amorphous Sb26Ge10Si12S52 | ML-r2SCAN+D3 (remark: a learned potential made the glass) | formation energy: -0.33 eV/atom
tetragonal SrMgGe3 (space group I4mm, No. 107) | ML-PBEsol + spin-orbit coupling | bulk resistivity at room temperature: 27.6 μΩ cm